# Properties predicted by machine learning for materials that may not exist

AlB12Si2 (space group Imma), (101) facet
functional: ML-r2SCAN
isotropic surface stress f (tensile positive): 0.6 N/m

Sc3Zn3Ga2 (space group Cmcm)
functional: ML-r2SCAN
absorption cross section per particle volume (C_abs/V) for a small sphere immersed in water, 700 to 1350 nm: 5.4 μm²/μm³

Sc8Co2N (space group C2/m)
functional: ML-r2SCAN
ΔE_f with SOC: -0.4 eV per atom

K5Fe8Te10 (space group Pnn2)
functional: ML-PBEsol
Young's modulus of elasticity: 33 GPa

Fe4LaSbTe6 (space group Pm), temp. 300 K
functional: ML-r2SCAN
median v_g of heat-carrying phonons: 1.4 km/s

Pb3MnBaF12 (space group P-1)
functional: ML-r2SCAN+U
max. phononic bandgap width: 23 cm^-1

Al2FeAc3O9 (space group P-3m1)
functional: ML-r2SCAN+U
ΔE to next VB (same spin): 0.00 eV

Rh3TaTi (space group Cmcm)
functional: ML-r2SCAN
bulk modulus: 238 GPa